Read every value below as a machine-learned estimate of what the stated method would give, not as a calculation or measurement. Some random noise has been added.

As for a layer of W(110) on a substrate of Hf-ended SrHfO3(101) (orthorhombic perovskite structure) with 9.0 atoms/nm² of Cr sandwiched between them (remark: this method failed a lab check: a work of adhesion's change between two substrates), the relaxed work of adhesion with estimated r2SCAN+rVV10 comes out at 2.50 J/m².
Entry for a pair of adjacent defects in Ge comprising Mg on a host lattice site and Ca substituting for Ge: estimated HSE06 pair binding strength (energy by which the neutral pair lies below its separate neutral constituents) = 2.0 eV.
The table lists the estimated r2SCAN+rVV10 separation energy per unit area (after relaxation, impurity kept on the side that minimizes the energy) for W(110) deposited over 2.6e14 atoms/cm² of B on PtCoO2(11-20) (delafossite structure) (remark: this method has passed no lab check, and failed one on pairs that react) as 4.3 J/m².
This section concerns the dopant-decorated vacancy Zn2SV in Ge, whose vacancy-dopant cluster binding energy (amount by which the neutral cluster lies below all its isolated neutral parts) in estimated HSE06 is 3.8 eV.
Checked the estimated HSE06 defect-pair binding energy (all species neutral, positive for attraction) for SiGe, ordered as zinc blende (the real alloy is random) containing an interstitial F atom and the Na interstitial as nearest neighbours and got about 1.2 eV.
